Learned estimates of DFT results for possibly hypothetical materials (not first-principles results):

crystal, symmetry, case, method, remark, result
NaLa3SiS7, P6_3, "vacant Na site, at the chemical potential limit most favorable to the defect", ML-r2SCAN with HSE06 band edges, further charges may be stable, formation energy with Fermi level in mid gap 0.1 eV
amorphous Zr8Te73Se19 (at.%), -, -, ML-r2SCAN with HSE06's shift, a learned potential made the glass; this method failed a lab check, predicted Tauc gap 0.6 eV
Mg3Te2Se, Cc, Se on Mg's site, ML-DD-RSH-CAM, further charges may be stable, transition level above valence band (+1/0) 1.1 eV
Ni5HfB2, Immm, -, ML-DFT-r2SCAN, -, shear modulus 111 GPa
Al2C3N6, R-3c, "Al vacancy (Va(Al)) diffusion, ion charge: 3, path: the easiest", ML-r2SCAN on a learned potential's paths, -, migration barrier 1.8 eV
F-43m CdTe(100) on Cmcm Ta3N5(110), -, -, ML-r2SCAN+rVV10, this method failed a lab check, work of separation 0.6 J/m²
HfTiC2, R-3m, (10-14) surface, an ML model of the study of adsorption in HSE06+D4 (starting from r2SCAN's structures), -, adsorption energy of N by HSE06+D4 -0.4 eV
B2SeS2, P21/c, -, ML-r2SCAN+rVV10 and HSE06, -, static permittivity 5.8
LaAlO3(11−20)–Bi(0001) interface, -, -, ML-r2SCAN+rVV10 with HSE06 band edges, -, electron barrier 1.8 eV
Co2La2Br, Cmcm, -, ML-DFT-r2SCAN, -, predicted band gap 0.0 eV
CrVO4-type InVO4(010) on top of tetragonal CuGaSe2(101), -, -, ML-r2SCAN+rVV10, this method failed a lab check, work of separation 0.8 J/m²
BaZn3S4, P3121, -, ML-DFT-HSE06, -, predicted band gap 3.2 eV
PtSi3S8, R-3m, -, ML-DFT-HSE06, -, electronic permittivity 6.9
SnCuTb3S7, P6_3, -, ML-DFT-r2SCAN, -, electronic permittivity 7.1
Cd2Ra2K2Te5, P2_1, -, ML-DFT-HSE06, -, predicted band gap 2.2 eV
Gd2VO8As, I-4m2, -, ML-DFT-r2SCAN, without LO-TO splitting, top optical phonon 915 cm⁻¹
Cd4Ti3Hf3Ca2O18, Cmm2, T/K = 300, ML-DFT-r2SCAN, -, isotopically pure lattice thermal conductivity 2.4 W/(m K)
Al4Na10Te3, Immm, -, ML-r2SCAN+rVV10, -, shear modulus 12 GPa
amorphous (La2O3)0.492(Al2O3)0.203(HfO2)0.305, -, -, ML-DFT-r2SCAN, a learned potential made the glass, static dielectric constant 21
SrThSb, I4/mmm, -, ML-r2SCAN+rVV10, -, energy of formation -0.9 eV per atom
MnAg2Cl4, I-42m, -, ML-r2SCAN+U+rVV10, -, predicted band gap 2.6 eV
PbTiCaO4, P-1, -, ML-r2SCAN+rVV10, -, predicted band gap 3.4 eV
Sr on GaN(10-10), -, -, ML-DFT-r2SCAN, -, interface energy 0.2 J/m²
Ca12P6N, R-3, -, ML-r2SCAN+rVV10, -, predicted band gap 0.0 eV
I-4 ZnGa2Se4(100) on Fm-3m PbSe(100), -, -, ML-r2SCAN+rVV10 with HSE06 band edges, -, valence offset (film less substrate) -2.2 eV
"amorphous Ta2O5–Nb2O5 (88 mol% Ta2O5, 12 mol% Nb2O5)", -, -, ML-r2SCAN with HSE06's shift, a learned potential made the glass; this method failed a lab check, predicted Tauc gap 4.5 eV
amorphous In23Te77 (at.%), -, -, ML-r2SCAN+rVV10, a learned potential made the glass, Young's modulus 22 GPa
TiCdNi4Sn12Hg, Im-3, -, ML-DFT-r2SCAN, -, predicted band gap 0.0 eV
Rb2GeAs2, Ibam, -, ML-r2SCAN+rVV10, -, mean electron mass 1.2 electron masses
Ru3Ti/a-SiO2 stack, -, -, ML-DFT-r2SCAN, a learned potential made the glass; this method failed a lab check, effective work function 4.2 eV
"Mg3Sn/a-HfSiO4 stack, with 7 interfacial O atoms per nm²", -, -, ML-DFT-r2SCAN, a learned potential made the glass; this method failed a lab check, effective work function 3.8 eV
B4O3N2, Fdd2, -, ML-DFT-r2SCAN, -, predicted band gap 5.3 eV